{"compound": "tetragonal CaFeGe", "space_group": "P4/nmm", "method": "ML-r2SCAN", "Drude plasma frequency [eV]": 1.02}
{"compound": "orthorhombic ZnInAsTe", "space_group": "Pmn2_1", "system": "As(i)", "method": "ML-r²SCAN+rVV10 with HSE06 band edges", "remark": "further charges may be stable", "acceptor level (0/−) above Ev [eV]": 0.84}
{"compound": "Fm-3m LaSe(100) on Fm-3m Au(111)", "method": "ML-r²SCAN+rVV10", "remark": "this method failed a lab check", "work of separation W_sep [J/m2]": 1.93}
{"compound": "orthorhombic Cs4K6Rb5P5O20", "space_group": "Imm2", "method": "ML-r2SCAN", "predicted band gap [eV]": 3.77}
{"compound": "amorphous Si64Mo21Zr15 oxynitride with 33% N", "method": "ML-r²SCAN with HSE06's shift", "remark": "a learned potential made the glass; this method failed a lab check", "predicted Tauc-plot optical bandgap [eV]": 3.55}
{"compound": "triclinic ZnH6C8N3O5", "space_group": "P-1", "method": "ML-r²SCAN+rVV10", "predicted band gap [eV]": 3.03}
{"compound": "a-Mg14.9Si14.1Al11.2O59.8", "method": "ML-r2SCAN", "remark": "a learned potential made the glass", "predicted electronic band gap taking tail states into account [eV]": 4.18}
{"compound": "In0.1875Ga0.8125Sb/InAs0.6875P0.3125 interface on InAs0.6875P0.3125(001)", "method": "ML-HSE06 + spin-orbit coupling", "remark": "this method failed a lab check", "conduction band step from the first layer to the second layer [eV]": -0.72}
{"compound": "rhombohedral Na4Ta3VO12", "space_group": "R3", "method": "ML-HSE06", "static dielectric constant": 55.3}
{"compound": "a-Y34Bi6O60", "method": "ML-r2SCAN", "remark": "a learned potential made the glass", "static dielectric constant": 19.9}
{"compound": "orthorhombic La11Bi5AsO6", "space_group": "Pmmn", "method": "ML-r²SCAN, from the Fermi surface", "average plasma frequency ωp [eV]": 1.93}
{"compound": "tetragonal Sr2MgCu4Al3", "space_group": "P-4m2", "method": "ML-r2SCAN", "elastic shear modulus [GPa]": 21.1}
{"compound": "amorphous Al56Mg28Ti11Si5 oxide", "method": "ML-HSE06", "remark": "a learned potential made the glass", "predicted electronic band gap taking tail states into account [eV]": 4.61}
{"compound": "orthorhombic Pt5GaAs2", "space_group": "Immm", "method": "ML-r2SCAN", "Drude plasma frequency [eV]": 4.02}
{"compound": "orthorhombic SrNiGe", "space_group": "Pnma", "method": "ML-r2SCAN", "predicted band gap [eV]": 0.00}
{"compound": "film of Pd(111) on TaN-terminated tungsten carbide-structured TaN(10−11)", "method": "ML-r²SCAN+rVV10", "remark": "this method failed a lab check", "work of separation W_sep [J/m2]": 3.79}
{"compound": "half-Heusler TmNiSb(100) covered by tetragonal CuGaTe2(110)", "method": "ML-r²SCAN+rVV10", "remark": "this method failed a lab check", "work of separation W_sep [J/m2]": 1.39}
{"compound": "Sb(0001) on YAlO3(100) (orthorhombic perovskite structure)", "method": "ML-r²SCAN+rVV10", "remark": "this method failed a lab check", "work of separation W_sep [J/m2]": 0.43}
{"compound": "monoclinic C13H18N2O5", "space_group": "P2_1", "system": "temp. 300 K", "method": "ML-r²SCAN+rVV10", "lattice contribution to thermal conductivity in the isotopically pure limit [W/mK]": 1.29}
{"compound": "a-InGeTeS (atomic ratio In:Ge:Te:S = 8:54:13:25)", "method": "ML-r²SCAN+rVV10", "remark": "a learned potential made the glass", "tensile modulus [GPa]": 46.7}
{"compound": "amorphous Hf34Ca31Ti26La9 oxide", "method": "ML-r²SCAN+rVV10", "remark": "a learned potential made the glass", "tensile modulus [GPa]": 104}
{"compound": "hexagonal C7H12Li2O11S", "space_group": "P6_3/mmc", "method": "ML-r²SCAN+rVV10", "predicted band gap [eV]": 3.87}
{"compound": "tetragonal ZrOs2Ge5", "space_group": "I4/mmm", "method": "ML-r2SCAN", "compression modulus [GPa]": 169}
{"compound": "rhombohedral GdSc3(BO3)4", "space_group": "R32", "method": "ML-r²SCAN+U", "compression modulus [GPa]": 163}